Surrogate-model predictions

formula; space group; case; functional; remark; donor level (+/0) above E_v [eV]
3C-SiC; F-43m; Cl on C's site next to Sb on Si's site; estimated DFT-HSE06; shallow levels aren't counted; 2.12